Learned estimates of DFT results (not first-principles results)

## CaCdBr3(010) surface [Cmcm, No. 63]
ML-RPBE results
adsorption energy of H by RPBE: 0.9 eV

## Ba2P2SeO9 [P-1], O vacancy
ML-DD-RSH-CAM results
remark: further charges may be stable
transition level above valence band (+1/0): 3.9 eV

## hexagonal C(0001)/AlInN2(100) [wurtzite (11-20)]
ML-r²SCAN+rVV10 with HSE06 band edges results
remark: this method failed a lab check
electron barrier: 1.4 eV

## monolayer PtTe2 on 1T-TaSe2
ML-r²SCAN+rVV10 results
unrelaxed work of separation: 0.3 J/m²

## Rb3B2As4O14 [C2/m, No. 12]
ML-DFT-r2SCAN results
hole mass: 12 m_e

## a-Ta-Si-Y-O (cation ratio Ta:Si:Y = 51:30:19)
an ML model of a learned potential results
density: 5.4 g/cm³

## Ge0.875Sn0.125/Si0.46875Ge0.40625Sn0.125 on Ge(001)
ML-HSE06 with spin–orbit coupling results
remark: this method failed a lab check
hole barrier from the first layer into the second: 0.5 eV

## double perovskite Ba2InSbO6, N-on-O substitution
ML-DFT-HSE06 results
remark: further charges may be stable
transition level above valence band (+1/0): 1.3 eV

## Sr6Ti6Nb2Si9Ir3 [Fmmm, No. 69]
ML-DFT-r2SCAN results
plasma frequency: 1.9 eV

## MgIrF6 [R-3], Mg and Ir on each other's sites, charge: 0
ML-DFT-r2SCAN results
energy to exchange two nearby atoms: 2.2 eV

## Si(110) contacted by Y3Au2, with Er segregated at the interface
ML-r²SCAN with HSE06 band edges results
remark: this method failed a lab check; 4f levels left out
electron barrier: 0.4 eV

## Cs4P2Se9 [C2/c, No. 15], antisite Cs on the Se sublattice
ML-DFT-HSE06 results
remark: further charges may be stable
transition level above valence band (+1/0): 1.2 eV

## Y2Hf3Te2 [I4/mmm]
ML-DFT-HSE06 results
predicted band gap: 0.0 eV

## LaMgSi2 [R-3m, No. 166]
ML-DFT-r2SCAN results
shear modulus: 48 GPa

## amorphous SiO2/HfO2 with a mixed-oxide dipole layer (75% Ag, 25% Al)
ML-DFT-r2SCAN results
remark: a learned potential made the glass; this method failed a lab check; the HfO2 is largely crystalline
threshold shift: -0.80 V

## In2SnS4 [Pnma, No. 62], antisite Sn on the In sublattice, in the growth that favours it most
ML-r²SCAN with HSE06 band edges results
remark: further charges may be stable
formation energy with Fermi level in mid gap: 0.2 eV

## c-BN(110) contacted by W2B
ML-DFT-r2SCAN results
interface energy: 4.5 J/m²

## La4GePN [Cmcm, No. 63]
ML-r²SCAN+rVV10 results
plasma frequency: 2.3 eV

## SrAgErTe2O [Cmcm, No. 63]
ML-DFT-HSE06 results
electronic permittivity: 7.1

## InAl3Sb4 [P-43m], Sn on In's site
ML-DFT-HSE06 results
remark: further charges may be stable
transition level above valence band (+1/0): 1.4 eV

## TiGaC9Te2 [Pmna]
ML-r²SCAN+rVV10 results
energy of formation: -0.2 eV/atom

## CsHg5Cl11 [C2/m, No. 12], at 300 K
ML-r²SCAN+rVV10 results
isotopically pure lattice thermal conductivity: 0.4 W/(m K)

## Ir7Rh8W3 [Pnma]
ML-DFT-r2SCAN results
bulk modulus: 336 GPa

## amorphous Ga26Sb11Al63
ML-r²SCAN+rVV10 results
remark: a learned potential made the glass
formation energy: 0.1 eV/atom